Please note that all values here are machine-learned estimates of the indicated method's results, not actual calculations or measurements. Some random noise has been added.

Question: For a V_{Ga}-W_{Ga} pair in InGaZnO4 (IGZO) (P2/m, alloy in an ordered configuration), what is the binding energy (positive if they attract) (between neutral defects) in ML-HSE? Answer: 3.3 eV.
The predicted association energy (positive means attraction) for neutral pair from neutral constituents for Cr on Ga's site next to Te on N's site in wurtzite GaN (P63mc), using ML-HSE, is about 0.8 eV.
For As on O's site next to N on O's site in ZrSiO4 (I41/amd), the ML-HSE binding energy (positive if they attract) (between neutral defects) is 0.7 eV.
For reference, the ML-HSE binding energy (positive if they attract) (between neutral defects) for Au on Mg's site next to B on Mg's site in MgO (Fm-3m) is about 5.41 eV.
Applied to a complex of an interstitial Al atom and Si on the Ce site in ceria (ceric oxide), ML-HSE gives the association energy (neutral pair from neutral constituents, positive = bound) as 3.00 eV.
The ML-HSE result for the E_bind for neutral defects (positive means attraction) of the gold-lithium pair (Au(In)–Li(In)) in bixbyite In2O3 is 1.5 eV.
The value we adopt for the ML-HSE binding energy (positive if they attract) (between neutral defects) of Sb on Sc's site next to Si on Sc's site in cubic Sc2O3 (Ia-3) is about 1.1 eV.
With the ML-HSE functional, the pair binding energy (energy of the isolated neutral defects minus that of the neutral pair) for an adsorbed nickel atom immediately neighbouring substitutional nitrogen on the Mo site in ML MoTe2 works out to about 2.70 eV.
ML-HSE predicts the neutral complex binding energy for an adsorbed nitrogen atom in the first coordination shell of an adsorbed nickel atom in ML WS2 to be 2.56 eV.
For N$_\text{C}$-Au$_\text{i}$ in cubic diamond (carbon), the ML-HSE binding energy for neutral defects (positive = bound) is 5.0 eV.
The ML-HSE prediction for the complex binding energy (positive means attraction) for neutral pair from neutral constituents of a complex of a Br atom occupying an O lattice site and a Re atom occupying a Zr lattice site in ordered Hf0.5Zr0.5O2 (Pc, no. 7, ordered mixed crystal) is 3.9 eV.
With ML-HSE, the binding energy (positive if they attract) (between neutral defects) for a defect pair of vanadium in an interstitial position and a C substitutional on Se in 2H-WSe2 is about 2.7 eV.
For a Sb–Li defect pair (Sb_O–Li_i) in A-La2O3, the pairing energy (positive if bound) for neutral pair from neutral constituents expected from ML-HSE is about 3.3 eV.
With the ML-HSE functional, the pairing energy (neutral defects, positive means attraction) for the Zr<sub>i</sub>–Co<sub>i</sub> complex in cubic zinc telluride works out to 1.8 eV.
ML-HSE | a copper interstitial adjacent to bromine replacing oxygen (Cu_i–Br_O) in quartz-type GeO2 | association energy for neutral defects (positive = bound) | about -0.28 eV
In this work, the pair binding energy (neutral pair from neutral constituents, positive means attraction) for La-site Fe neighboring La-site Si (FeLa–SiLa) in hexagonal La2O3 (P-3m1, trigonal) at the ML-HSE level is 1.0 eV.
